Surrogate-model predictions

crystal & functional & remark & work of separation [J/m²] \\
\hline
cubic RbMnF₃(100) covered by rock-salt LiI(100) & ML-predicted r2SCAN+rVV10 & - & 0.62 \\
R32 Ni3Se2(01-12) on Imma Zn2SnO4(001) [spinel (100)] & ML-predicted r2SCAN+rVV10 & this method failed a lab check: work of separation & 0.7 \\
RuAl(110) deposited on BN(110) (zinc blende structure) & ML-predicted r2SCAN+rVV10 & this method failed its lab check & 2.37 \\
fluorite-type HgF₂(111) covered by fcc Co(111) & ML-predicted r2SCAN+rVV10 & this method failed a lab check: work of separation & 2.25 \\
monoclinic TiO(201̄) covered by tetragonal Sr₂Nb₅O₉(001) & ML-predicted r2SCAN+rVV10 & - & 2.56 \\
cubic Ni₃Ge(110) covered by orthorhombic CaAg(001) & ML-predicted r2SCAN+rVV10 & - & 2.69 \\
rhombohedral KLaO₂(0001) covered by tetragonal CoSn₂(100) & ML-predicted r2SCAN+rVV10 & this method failed a lab check: work of separation & 0.42 \\
C15 MgCu₂(100) covered by hexagonal ZrB₂(112̄0) & ML-predicted r2SCAN+rVV10 & - & 3.23 \\
P6/mmm YSi2(11-20) on Fm-3m CdF2(110) & ML-predicted r2SCAN+rVV10 & this method failed a lab check: work of separation & 1.32 \\
orthorhombic Sr₃P₄(110) covered by cubic VN(100) & ML-predicted r2SCAN+rVV10 & this method failed a lab check: work of separation & 0.89 \\
tetragonal AlInAs₂(100) [zincblende (110)] covered by cubic CuI(110) & ML-predicted r2SCAN+rVV10 & - & 1.02 \\
tetragonal InGaAs₂(100) [zincblende (110)] covered by fcc Rh(100) & ML-predicted r2SCAN+rVV10 & this method failed a lab check: work of separation & 3.23 \\